A fitted model's guesses for materials that may not exist

[ML-r2SCAN+rVV10] bilayer ZrSeTe (remark: this method failed a lab check): W_sep = 0.30 J/m^2
[ML-r2SCAN+rVV10] FeTe in bilayer form (remark: this method failed a lab check): W_sep = 0.32 J/m^2
[ML-r2SCAN+rVV10] GeTe2 in bilayer form (remark: this method failed a lab check): W_sep = 0.33 J/m^2
[ML-r2SCAN+rVV10] Th2AgS4 in bilayer form (remark: this method failed a lab check): W_sep = 0.34 J/m^2
[ML-r2SCAN+rVV10] bilayer TiTeSe (remark: this method failed a lab check): W_sep = 0.33 J/m^2
[ML-r2SCAN+rVV10] bilayer CrOBr (remark: this method failed a lab check): W_sep = 0.25 J/m^2
[ML-r2SCAN+rVV10] Ta2AgS4 in bilayer form (remark: this method failed a lab check): W_sep = 0.40 J/m^2
[ML-r2SCAN+rVV10] bilayer LaTaTe4 (remark: this method failed a lab check): W_sep = 0.30 J/m^2
[ML-r2SCAN+rVV10] NbCrBr5 in bilayer form (remark: this method failed a lab check): W_sep = 0.21 J/m^2
[ML-r2SCAN+rVV10] InGeSe3 in bilayer form (remark: this method failed a lab check): W_sep = 0.26 J/m^2
[ML-r2SCAN+rVV10] SbFCl in bilayer form (remark: this method failed a lab check): W_sep = 0.23 J/m^2
[ML-r2SCAN+rVV10] bilayer SbAgP2S6 (remark: this method failed a lab check): W_sep = 0.26 J/m^2
[ML-r2SCAN+rVV10] CrTe2 in bilayer form (remark: this method failed a lab check): W_sep = 0.51 J/m^2
[ML-r2SCAN+rVV10] bilayer GaSiP (remark: this method failed a lab check): W_sep = 0.35 J/m^2
[ML-r2SCAN+rVV10] LiInI4 in bilayer form (remark: this method failed a lab check): W_sep = 0.18 J/m^2
[ML-r2SCAN+rVV10] ScCl3 in bilayer form (remark: this method failed a lab check): W_sep = 0.16 J/m^2